At the ML-HSE06 + SOC level, Al0.5Ga0.5Sb/In0.625Ga0.375P0.5Sb0.5 on GaSb(110) shows a predicted first layer's gap of 1.16 eV.
At the ML-r2SCAN shifted to the HSE06 gap level, Na2LaBrO6 in R-3 shows an onset of direct absorption at 10 per μm of 4.62 eV.